Machine-learning estimates, not calculations

Q: What does ML-estimated HSE06 give for the nearest-neighbour configuration of Br substituting for O and N occupying one O site in monoclinic HfO2 (P21/c)?
A: The binding energy (positive if they attract) (Br_O(+1) + N_O(+3) → Br_O–N_O(+4)) is 0.25 eV.